Task: estimate the ML-r²SCAN+U+rVV10 result for the (100) surface of NaMgO2 (C2/m).
Answer: IP 4.6 eV

Task: estimate the ML-r²SCAN+rVV10 result for the (0 1 0) surface plane of InS₂Br (C222₁, no. 20).
Answer: IP 6.4 eV